# Properties predicted by machine learning

1. TaZn9CuAg3Hg (I-4m2): ML-r2SCAN magnetic moment 0.00 μB/atom